Estimated by a model fitted to DFT

At the ML-estimated r2SCAN+rVV10 level, the triclinic HfZrO₄(101) [baddeleyite (-101)]/tetragonal MgF₂(100) interface shows a work of separation of 1.13 J/m². At the ML-estimated r2SCAN+rVV10 level, the cubic La(100)/cubic ZrIr₃(100) interface shows a work of separation of 4.39 J/m². At the ML-estimated r2SCAN+rVV10 level, Fm-3m YB12(110) on Fm-3m LaMg3(110) shows a work of separation of 3.94 J/m². At the ML-estimated r2SCAN+rVV10 level, the hexagonal NbB₂(10-11)/tetragonal LaOF(001) interface (remark: this method failed a lab check: work of separation) shows a work of separation of 1.34 J/m². At the ML-estimated r2SCAN+rVV10 level, Fd-3m ScNi2(111) on P4/mbm V3B2(100) shows a work of separation of 4.94 J/m². At the ML-estimated r2SCAN+rVV10 level, W(110) on Ti-ended Ti3SiC2(0001) (312 MAX structure) (remark: this method has passed no lab check, and failed one on pairs that react) shows a work of separation of 5.16 J/m². At the ML-estimated r2SCAN+rVV10 level, the cubic Au(110)/orthorhombic OsP₂(010) interface (remark: this method failed a lab check: work of separation) shows a work of separation of 2.14 J/m². According to ML-estimated r2SCAN+rVV10, the cubic NiAl(111)/orthorhombic ZrPtGe(001) interface has a work of separation of 4.41 J/m². According to ML-estimated r2SCAN+rVV10, the cubic ZnAl₂O₄(110)/cubic TiPtGe(110) interface has a work of separation of 2.25 J/m². At the ML-estimated r2SCAN+rVV10 level, the tetragonal Sr₄As₂O(101)/orthorhombic PbO(100) interface shows a work of separation of 0.56 J/m². At the ML-estimated r2SCAN+rVV10 level, the hexagonal LaCu₂(10-11)/cubic ScRh₃(100) interface shows a work of separation of 3.73 J/m². According to ML-estimated r2SCAN+rVV10, the hexagonal LaGa₂(10-11)/cubic Fe₃Si(100) interface has a work of separation of 2.85 J/m². According to ML-estimated r2SCAN+rVV10, the orthorhombic Mo₂C(101)/tetragonal YB₄(100) interface has a work of separation of 3.76 J/m². According to ML-estimated r2SCAN+rVV10, I4/mmm HfH2(101) on I4/m Nb5Se4(110) has a work of separation of 1.46 J/m². According to ML-estimated r2SCAN+rVV10, the hexagonal Be(0001)/tetragonal Ta₂B(001) interface has a work of separation of 4.27 J/m². At the ML-estimated r2SCAN+rVV10 level, the cubic LaMg₂(111)/orthorhombic CaTi₂O₄(021) interface shows a work of separation of 2.64 J/m².